Please note that all values here are machine-learned estimates of the indicated method's results, not actual calculations or measurements. Some random noise has been added.

Density functional theory with ML-hybrid DFT (HSE06) puts the E$_{b}$ (positive if bound) for neutral defects for a substitutional selenium dopant adjacent to titanium at an interstitial site in diamond-cubic germanium at 1.9 eV.
The ML-hybrid DFT (HSE06) prediction for the association energy (isolated defects minus complex) for neutral defects of Au on Ge's site next to interstitial Hf in diamond-cubic Ge (Fd-3m) is 1.64 eV.
Within the ML-hybrid DFT (HSE06) approximation, the binding energy (positive if they attract) (between neutral defects) for Cr on Ge's site next to interstitial Zr in diamond-cubic Ge (Fd-3m) takes the value about 2.15 eV.
Evaluating the attachment energy (one extra neutral interstitial joining a neutral cluster, positive if bound) for Pd at an interstitial site held at a cluster of three Ge substituted next to a vacancy in Si with ML-hybrid DFT (HSE06) gives 3.8 eV.
Q: What is the ML-hybrid DFT (HSE06) binding energy Eb for neutral defects (positive means attraction) for a Mo interstitial defect paired with a S interstitial defect (Moᵢ–Sᵢ) in Ge? A: 1.1 eV.
The table lists the ML-hybrid DFT (HSE06) binding energy for neutral defects (positive = bound) for a complex of Hf substituting for Ge and a Ge-site vacancy in zinc blende SiGe (F-43m, ordered arrangement of the alloy atoms) as about 3.32 eV.
The table lists the ML-hybrid DFT (HSE06) binding energy of the complex (energy released on pairing) for neutral defects for the As_Si–Nb_Si center in silicon as 0.83 eV.
Question: For Si containing Ni at an interstitial site attached to a dopant-vacancy complex of composition Bi2V, what is the attachment energy (one extra neutral interstitial joining a neutral cluster, positive if bound) in ML-hybrid DFT (HSE06)? Answer: 2.2 eV.
Evaluating the attachment energy (one extra neutral interstitial joining a neutral cluster, positive if bound) for an interstitial Ti atom added to a dopant-vacancy complex of composition Al2V in diamond-cubic germanium with ML-hybrid DFT (HSE06) gives about 2.49 eV.
